Estimated by a model fitted to DFT

crystal  space group  case  functional  remark  result
3C-SiC  -  I on the C sublattice immediately neighbouring the O_C substitutional defect  ML-predicted HSE06  -  binding energy (positive if they attract) (I_C(+1) + O_C(0) → I_C–O_C(+1)) 1.26 eV
diamond-cubic Ge  Fd-3m  first-neighbour pair formed by one Te atom in place of a host Ge atom and an extra Na atom between lattice sites  surrogate HSE06  shallow levels aren't counted  +3/+1 thermodynamic level (from VBM) 0.41 eV
wurtzite GaN  -  single Li interstitial in the first coordination shell of the N vacancy  ML-HSE06  shallow levels aren't counted  +2/+1 thermodynamic level (from VBM) 2.38 eV
SiGe, ordered as zinc blende (the real alloy is random)  -  first-neighbour pair formed by Cu at an interstitial site and one K atom in place of a host Si atom  surrogate HSE06  -  binding energy of the pair in charge state -1 1.13 eV
Hf0.5Zr0.5O2 in hafnia's polar orthorhombic form, with Hf and Zr in alternate (001) planes  -  Li_Hf substitutional defect next to a single F atom replacing O  ML-predicted HSE06  -  binding energy (positive if they attract) (F_O(+1) + Li_Hf(-3) → F_O–Li_Hf(-2)) 1.19 eV
θ-Al2O3  -  Ga at a site normally held by Al with a single W atom replacing Al as its nearest neighbour  surrogate HSE06  shallow levels aren't counted  0/-1 level, VBM-referenced 5.83 eV
monoclinic HfO2  -  one Ca atom in place of a host Hf atom paired with one Li atom in place of a host Hf atom at nearest-neighbour distance  surrogate HSE06  shallow levels aren't counted  -1/-2 level below the conduction band minimum 4.11 eV
wurtzite AlN  -  O in place of one N atom next to a Fe_i interstitial  ML-predicted HSE06  shallow levels aren't counted  transition level above valence band (+3/+2) 0.39 eV